Estimated by a model fitted to DFT

| Compound | Space group | System | Theory | Binding energy (positive if they attract) (Fermi level at the conduction band's bottom) [eV] |
|---|---|---|---|---|
| β-Ga<sub>2</sub>O<sub>3</sub> | C2/m | nearest-neighbor Mn<sub>Ga</sub>–Li<sub>i</sub> pair | ML-predicted DFT-HSE06 | 0.55 |